{"formula": "amorphous Al55Hf37La5Ni3 oxynitride with 30% N", "xc": "ML-r2SCAN with HSE06's shift", "remark": "a learned potential made the glass; this method failed a lab check", "estimated optical band gap Eg from the Tauc plot [eV]": 4.07}